1. Li2BaSe2 in I4/mmm, interstitial Cl: an ML model of the study of a defect (r²SCAN, against HSE06's band edges) (remark: further charges may be stable) defect's formation energy in mid-gap, under the growth that favours it 2.18 eV
2. Rh2P–AlGaSb2 (110) interface: ML-DFT (r2SCAN) interface energy 0.47 J/m²
3. Ir1 Ta3 in Pm-3n, (Ir_Ta + Ta_Ir) defect complex, charge: 0: ML-DFT (r2SCAN) energy to exchange two nearby atoms 1.96 eV
4. BaAlGe3 in I4mm, (112) surface: ML-r²SCAN+rVV10 surface energy 0.69 J/m²
5. RbTl2LiCl6 in R-3: ML-r²SCAN+U+rVV10 hole mass 4.9 m_e
6. GeSeS in P21/c, interstitial H, in the growth that favours it most: ML-r²SCAN+rVV10 with HSE06 band edges (remark: further charges may be stable) formation energy with Fermi level in mid gap 1.37 eV
7. BaEuCu2Zn2 in P-6m2: ML-DFT (r2SCAN) plasma frequency 3.78 eV
8. MgSnGe2O6 in C2/c, Al on Mg's site: ML-DD-RSH-CAM (remark: further charges may be stable) transition level above valence band (+1/0) 3.59 eV